formula; space group; functional; rigidity modulus [GPa]
Hf7TiZn2N12; P-1; ML-DFT (r2SCAN); 110
MnGa₂Ag₂Bi₄S₁₁; #12; ML-r2SCAN+rVV10; 20.1
Sc4AlC2In; P-6m2; ML-DFT (r2SCAN); 63
Pb₃Hf₂S₇; #36; ML-r2SCAN+rVV10; 23.5